a-SnZnAlOx (Sn:Zn:Al = 55:30:15) was studied in ML-r²SCAN+rVV10 (remark: a learned potential made the glass), where its ρ equals 5.97 g/cm^3.